Rough figures, taken from calculations and perturbed at random

1. HfZrO4 (hafnium zirconate) [Pc, monoclinic], Al incorporated on the Zr sublattice adjacent to Sr incorporated on the Hf sublattice, an ordered alloy: approximate HSE (remark: the host may rearrange around Al_Zr–Sr_Hf(0)) Eb for Al_Zr⁰ + Sr_Hf⁰ → (Al_Zr-Sr_Hf)⁰ (> 0 is attractive) 1.64 eV
2. wurtzite zinc monoxide, In incorporated on the Zn sublattice adjacent to In incorporated on the Zn sublattice: approximate HSE Eb for EF at the VBM (> 0 is attractive) -0.32 eV
3. zinc-blende gallium(III) antimonide [F-43m, cubic], Ge–vacancy pair moving on the Ga sublattice, doubly negative: approximate r²SCAN 3D migration energy barrier Em 1.71 eV
4. 4H-SiC [P63mc], Ga on Si's site next to a vacancy of C: approximate HSE Eb for neutral pair from neutral constituents (> 0 is attractive) 2.83 eV
5. hexagonal gallium mononitride, B incorporated on the Ga sublattice adjacent to C incorporated on the N sublattice: approximate HSE (0/−1) CTL above the VBM 0.62 eV
6. wurtzite aluminium nitride [P6_3mc, hexagonal], Hf incorporated on the Al sublattice adjacent to S incorporated on the N sublattice: approximate HSE (remark: at or just beyond a band edge in HSE06) (0/−1) CTL above the VBM 6.19 eV
7. zinc-blende SiGe, Si monovacancy, an ordered alloy: approximate HSE (−2/−3) CTL above the VBM 0.82 eV
8. C [Fd-3m], P on C's site next to interstitial H: approximate HSE Eb for neutral pair from neutral constituents (> 0 is attractive) 2.68 eV
9. beta-Ga2O3 [C2/m], Sn on Ga's site next to a vacancy of Ga: approximate HSE (remark: Sn_Ga–v_Ga can rearrange into a lower defect; v_Ga can rearrange into a lower defect) Eb for Sn_Ga⁺¹ + V_Ga⁻³ → (Sn_Ga-V_Ga)⁻² (> 0 is attractive) 1.35 eV
10. c-diindium trioxide, F incorporated on the O sublattice adjacent to N incorporated on the O sublattice: approximate HSE Eb for neutral pair from neutral constituents (> 0 is attractive) 1.06 eV
11. beta-Si3N4 [P63/m], C on Si's site next to a vacancy of N: approximate HSE (remark: C_Si–v_N can rearrange into a lower defect) Eb for neutral pair from neutral constituents (> 0 is attractive) 2.24 eV
12. rutile tin(IV) oxide [P4_2/mnm, tetragonal], Co_i migration, doubly positive, unpaired electrons: 3: approximate r²SCAN migration energy (Em) parallel to [0 0 1] 0.02 eV
13. sphalerite zinc monoselenide, N incorporated on the Se sublattice adjacent to N incorporated on the Se sublattice: approximate HSE Eb for neutral pair from neutral constituents (> 0 is attractive) 0.26 eV
14. rutile germanium(IV) oxide [P4_2/mnm, tetragonal], interstitial vanadium diffusion, doubly positive, unpaired electrons: 3: approximate r²SCAN migration energy (Em) parallel to [0 0 1] 1.11 eV
15. h-BN [P63/mmc], Al on B's site next to a vacancy of B: approximate HSE (remark: Al_B–v_B(0) has rearranged away from the named sites; v_B can rearrange into a lower defect) Eb for EF at midgap (> 0 is attractive) 1.6 eV
16. monoclinic zirconium(IV) oxide, Hf incorporated on the Zr sublattice adjacent to Sc incorporated on the Zr sublattice: approximate HSE (0/−1) CTL below the CBM 4.94 eV
17. diamond cubic elemental silicon, Ge at a substitutional site adjacent to an interstitial Cu atom: approximate HSE Eb for neutral pair from neutral constituents (> 0 is attractive) -0.13 eV
18. monoclinic hafnium(IV) oxide, Mg incorporated on the Hf sublattice adjacent to N incorporated on the O sublattice: approximate HSE Eb for neutral pair from neutral constituents (> 0 is attractive) 3.36 eV
19. bulk 2H-tungsten(IV) sulfide [P6_3/mmc, hexagonal], La_i migration, triply positive: approximate r²SCAN (remark: r2SCAN's barrier changed by -0.44 eV from the smaller supercell to the larger, so it may not be converged in the cell's size) Em in the (0 0 1) plane 2.05 eV
20. 2H-moly disulfide [P6_3/mmc, hexagonal], F incorporated on the S sublattice adjacent to Nb incorporated on the Mo sublattice: approximate HSE (0/−1) CTL below the CBM 0.23 eV
21. 3C-gallium monophosphide, gallium–phosphorus divacancy: approximate HSE (−2/−3) CTL above the VBM 1.9 eV
22. zinc-blende cadmium(II) telluride [F-43m, cubic], Mo_i migration, singly positive, unpaired electrons: 5: approximate HSE 3D migration energy barrier Em 0.38 eV
23. wurtzite beryllium monoxide [P6_3mc, hexagonal], oxygen divacancy: approximate HSE Eb for V_O⁻² + V_O⁰ → (V_O-V_O)⁻² (> 0 is attractive) 1.13 eV
24. low quartz (silicon(IV) oxide), Sn incorporated on the Si sublattice adjacent to an interstitial K atom: approximate HSE Eb for Sn_Si⁰ + K_i⁺¹ → (Sn_Si-K_i)⁺¹ (> 0 is attractive) -0.06 eV
25. rhombohedral lanthanum aluminium oxide [R-3c, rhombohedral], Si incorporated on the Al sublattice adjacent to an Al monovacancy: approximate HSE (remark: the host may rearrange around Si_Al–v_Al(+2); the host may rearrange around Si_Al–v_Al(+1)) (+2/+1) CTL above the VBM 1.1 eV
26. cubic boron monoarsenide [F-43m, cubic], B monovacancy adjacent to an interstitial H atom: approximate HSE Eb for V_B⁰ + H_i⁰ → (V_B-H_i)⁰ (> 0 is attractive) 1.99 eV
27. zinc-blende indium monophosphide [F-43m, cubic], Cd incorporated on the In sublattice adjacent to N incorporated on the P sublattice: approximate HSE Eb for EF at the CBM (> 0 is attractive) 0.26 eV
28. zircon (ZrSiO4), oxygen divacancy: approximate HSE Eb for V_O⁻² + V_O⁻¹ → (V_O-V_O)⁻³ (> 0 is attractive) -0.6 eV
29. HfSiO4 [I41/amd], B on Si's site next to Si on Hf's site: approximate HSE Eb for neutral pair from neutral constituents (> 0 is attractive) 1.07 eV
30. bixbyite yttrium sesquioxide [Ia-3, cubic], La–vacancy pair moving on the Y sublattice, triply negative: approximate HSE 3D migration energy barrier Em 3.22 eV
31. bixbyite scandium sesquioxide [Ia-3, cubic], Zn_i migration, net charge 0: approximate r²SCAN 3D migration energy barrier Em 0.72 eV
32. Rh [Fm-3m], Co migration by the vacancy mechanism, fcc, on Rh's site, paired with a vacancy of Rh: approximate r²SCAN 3D migration energy barrier Em 1.75 eV